A fitted model's guesses for real and hypothetical materials (not first-principles results):

When La2HfO5 [Pnma, No. 62] is calculated with ML-DD-r2SCANH with spin-orbit coupling, the smallest vertical gap relative to the band gap E_g, both from DD-r2SCANH is 0.03 eV.

When Mg2LuTaO6 [R3, No. 146] is calculated with ML-DD-r2SCANH with spin-orbit coupling, the smallest vertical gap relative to the band gap E_g, both from DD-r2SCANH is 0.05 eV.

When InSc3(BO3)4 [R3, No. 146] is calculated with ML-DD-r2SCANH with spin-orbit coupling, the smallest vertical gap relative to the band gap E_g, both from DD-r2SCANH is 0.11 eV.

When CdAl2GeN4 [I-42m, No. 121] is calculated with ML-DD-r2SCANH with spin-orbit coupling, the smallest vertical gap relative to the band gap E_g, both from DD-r2SCANH is 0.03 eV.

When Pr4CrInSbS4O9 [P3, No. 143] is calculated with ML-DD-r2SCANH with spin-orbit coupling (remark: 4f levels left out), the smallest vertical gap relative to the band gap E_g, both from DD-r2SCANH is 0.03 eV.

We ran ML-DD-r2SCANH with spin-orbit coupling on ZnSnAsP [Cc, No. 9] and found that its smallest vertical gap relative to the band gap E_g, both from DD-r2SCANH is 0.00 eV.

We ran ML-DD-r2SCANH with spin-orbit coupling on La2WO6 [P-31m, No. 162] and found that its smallest vertical gap relative to the band gap E_g, both from DD-r2SCANH is 0.09 eV.

When CsCdHfPS2 [Cmcm, No. 63] is calculated with ML-DD-r2SCANH with spin-orbit coupling, the smallest vertical gap relative to the band gap E_g, both from DD-r2SCANH is 0.01 eV.

When SnClF [Pnma, No. 62] is calculated with ML-DD-r2SCANH with spin-orbit coupling, the smallest vertical gap relative to the band gap E_g, both from DD-r2SCANH is 0.06 eV.

When Ga8O5(AlO4)(AlO3)3 [I-42m] is calculated with ML-DD-r2SCANH with spin-orbit coupling, the smallest vertical gap relative to the band gap E_g, both from DD-r2SCANH is 0.02 eV.

We ran ML-DD-r2SCANH with spin-orbit coupling on Rb3SBr [Cmcm] and found that its smallest vertical gap relative to the band gap E_g, both from DD-r2SCANH is 0.03 eV.

When Zn5Ga2S8 [I-4m2, No. 119] is calculated with ML-DD-r2SCANH with spin-orbit coupling, the smallest vertical gap relative to the band gap E_g, both from DD-r2SCANH is 0.00 eV.

When BaSnAs2 [I-42d, No. 122] is calculated with ML-DD-r2SCANH with spin-orbit coupling, the smallest vertical gap relative to the band gap E_g, both from DD-r2SCANH is 0.05 eV.

When AgTiVO5 [C2/m, No. 12] is calculated with ML-DD-r2SCANH with spin-orbit coupling, the smallest vertical gap relative to the band gap E_g, both from DD-r2SCANH is 0.04 eV.

We ran ML-DD-r2SCANH with spin-orbit coupling on Ga2WS6 [Pbcn, No. 60] and found that its smallest vertical gap relative to the band gap E_g, both from DD-r2SCANH is 0.05 eV.

When Sr4MgS5 [I4/m, No. 87] is calculated with ML-DD-r2SCANH, the smallest vertical gap relative to the band gap E_g, both from DD-r2SCANH is 0.20 eV.

We ran ML-DD-r2SCANH with spin-orbit coupling on Bi6WO12 [P63cm] and found that its smallest vertical gap relative to the band gap E_g, both from DD-r2SCANH is 0.13 eV.

We ran ML-DD-r2SCANH with spin-orbit coupling on defect chalcopyrite MgGa2Se4 and found that its smallest vertical gap relative to the band gap E_g, both from DD-r2SCANH is 0.00 eV.

We ran ML-DD-r2SCANH with spin-orbit coupling on Cs2ZnSeF2 [Pnma, No. 62] and found that its smallest vertical gap relative to the band gap E_g, both from DD-r2SCANH is 0.01 eV.

When K3Er2RhS6 [C2/m] is calculated with ML-DD-r2SCANH with spin-orbit coupling (remark: 4f levels left out), the smallest vertical gap relative to the band gap E_g, both from DD-r2SCANH is 0.12 eV.

When PbY4Si3O13 [P21/m] is calculated with ML-DD-r2SCANH with spin-orbit coupling, the smallest vertical gap relative to the band gap E_g, both from DD-r2SCANH is 0.04 eV.

When InGa2CoAg4O8 [I-4, No. 82] is calculated with ML-DD-r2SCANH with spin-orbit coupling, the smallest vertical gap relative to the band gap E_g, both from DD-r2SCANH is 0.12 eV.

We ran ML-DD-r2SCANH with spin-orbit coupling on ReAg3TeBr4 [I-43m, No. 217] and found that its smallest vertical gap relative to the band gap E_g, both from DD-r2SCANH is 0.03 eV.

We ran ML-DD-r2SCANH with spin-orbit coupling on AlIrS [P213, No. 198] and found that its smallest vertical gap relative to the band gap E_g, both from DD-r2SCANH is 0.15 eV.

When La20ZnInAgPb2S35 [Cm, No. 8] is calculated with ML-DD-r2SCANH with spin-orbit coupling, the smallest vertical gap relative to the band gap E_g, both from DD-r2SCANH is 0.05 eV.

We ran ML-DD-r2SCANH with spin-orbit coupling on Cu3HgO4 [P-1] and found that its smallest vertical gap relative to the band gap E_g, both from DD-r2SCANH is 0.10 eV.

When Rb3Sc2GaF12 [P31, No. 144] is calculated with ML-DD-r2SCANH with spin-orbit coupling, the smallest vertical gap relative to the band gap E_g, both from DD-r2SCANH is 0.00 eV.

We ran ML-DD-r2SCANH with spin-orbit coupling on K3ScAlInF12 [C2] and found that its smallest vertical gap relative to the band gap E_g, both from DD-r2SCANH is 0.02 eV.

When Zn2P2S6 [C2/m, No. 12] is calculated with ML-DD-r2SCANH with spin-orbit coupling, the smallest vertical gap relative to the band gap E_g, both from DD-r2SCANH is 0.29 eV.

We ran ML-DD-r2SCANH with spin-orbit coupling on Al2SeO6 [Pnma, No. 62] and found that its smallest vertical gap relative to the band gap E_g, both from DD-r2SCANH is 0.01 eV.

We ran ML-DD-r2SCANH with spin-orbit coupling on Mg3Al2Se6 [R3, No. 146] and found that its smallest vertical gap relative to the band gap E_g, both from DD-r2SCANH is 0.00 eV.

We ran ML-DD-r2SCANH with spin-orbit coupling on ZnBi5PO3NH6Cl2 [P21/c] and found that its smallest vertical gap relative to the band gap E_g, both from DD-r2SCANH is 0.07 eV.